Estimates from a network trained on simulations for materials that may not exist.

Task: estimate the ML-DFT-PBEsol result for the AlGa2MnSe6(010) surface (space group C2/c, #15).
Answer: electron work function 5.59 eV

Q: What does ML-DFT-r2SCAN give for the Cr10Co5B9W5C6(0001) surface (space group P-3m1, #164)?
A: The electron work function is 4.77 eV.

Task: estimate the ML-DFT-r2SCAN result for the Ni3BaP7(021) surface (space group Imm2, #44).
Answer: electron work function 4.19 eV

Q: What does ML-DFT-r2SCAN give for the Mn2NbSi2(001) surface (space group I4/mmm, #139)?
A: The electron work function is 3.85 eV.

Task: estimate the ML-DFT-r2SCAN result for the CeP(100) surface (space group Fm-3m, #225).
Answer: electron work function 3.14 eV

Task: estimate the ML-DFT-r2SCAN result for the (105) surface of Y3Rh4P4 (space group Immm).
Answer: electron work function 3.81 eV

Task: estimate the ML-DFT-r2SCAN result for the ScSi2(21-30) surface (space group P6/mmm, #191).
Answer: electron work function 4.07 eV

Task: estimate the ML-DFT-r2SCAN result for the MoMg3(100) surface (space group Cmcm, #63).
Answer: electron work function 3.51 eV

Task: estimate the ML-DFT-r2SCAN result for the AlPd12Sb3(201) surface (space group P4/mmm, #123).
Answer: electron work function 4.69 eV

Q: What does ML-DFT-r2SCAN give for the Ir3Co(111) surface (space group Pmm2, #25)?
A: The electron work function is 5.29 eV.

Q: What does ML-DFT-r2SCAN give for the Co3Ti(211) surface (space group Pm-3m, #221)?
A: The electron work function is 4.33 eV.

Q: What does ML-DFT-r2SCAN give for the (100) surface of Ca2Au2In3Ga (space group Cm)?
A: The electron work function is 3.76 eV.